Estimates, from a fitted model

Table. ML-estimated thermal conductivity k [W/(cm K)].
tetragonal Ga<sub>2</sub>GeS [#122], 0.0405
CeCs<sub>3</sub>SI<sub>4</sub>, 0.0051
GdSeS<sub>3</sub>, 0.0180
Pr3PO7, 0.0165
Sb0.55P0.45As, 0.0240
La0.1Nd0.9Te1.85, 0.121
CrRuSb, 0.065
Si<sub>8</sub>Eu<sub>6</sub>O<sub>25</sub>, 0.051